{"formula": "Zr2ScMgN", "sg": "P4/mmm", "xc": "ML-DFT-r2SCAN", "interband ε_2 at 3 eV": 13}
{"formula": "Co3Ge10Rh", "sg": "C2/m", "xc": "ML-DFT-r2SCAN", "interband ε_2 at 3 eV": 23}
{"formula": "CuGe5Pt5Rh2", "sg": "P31m", "xc": "ML-DFT-r2SCAN", "interband ε_2 at 3 eV": 13}
{"formula": "Zn16Pd8RuPt7", "sg": "I4/mmm", "xc": "ML-DFT-r2SCAN", "interband ε_2 at 3 eV": 10}